Estimates, from a fitted model

# ML-estimated Poisson ratio; ML-estimated modulus of rigidity [GPa]; ML-estimated Young's modulus [GPa]
SrAl0.93Ga0.07Si (P-6m2): 0.21, 37, 88
TiN0.768Br0.192: 0.25, 110, 275
Rb0.9Cs0.1Br: 0.29, 6.5, 16.5
Ca6H5IN2: 0.20, 36, 87
Ba0.92Ni4Sb6.9Sn5.1: 0.27, 45, 115
Na2Te0.93Se0.07: 0.26, 12, 28.4
Mn6AlGeC4: 0.25, 90, 230
BaSr4Co2N4: 0.29, 25, 67
Ti0.97Mn0.03B2: 0.11, 260, 565
Ti0.41Zr0.59O2: 0.30, 90, 231
Ag2S0.94Se0.06: 0.42, 10, 27.4
Mn6V4C7N3: 0.23, 150, 354
Tb4S3N2: 0.27, 41, 106
SrTi2Al2Fe3O12: 0.28, 90, 242
ZrMoHN: 0.26, 120, 312
La0.3Nd0.7C0.96: 0.30, 39, 98
Nb0.86Si0.14: 0.31, 79, 217
Hg4Al3: 0.38, 15, 42.1
CrRhNi: 0.29, 100, 251
Eu0.4Y0.6Pd3S4: 0.36, 32, 83
Cs3AsW3O13: 0.29, 25, 65
AlTi2B2: 0.16, 140, 338
La8S9: 0.31, 38, 98
AgAsO4Ti: 0.33, 28, 75
Hf3Zr2Si3C2: 0.23, 110, 274
Sm3NbO7: 0.27, 74, 184
Mn2SiN4: 0.29, 76, 189
Sr3Yb3Fe3IrO14: 0.30, 57, 149
Sm3Fe5O12: 0.30, 70, 182
Mn2GeB2: 0.23, 100, 250
SrH4SO6: 0.34, 15, 38.8
Ti3Si0.6Ge0.4C2: 0.20, 140, 321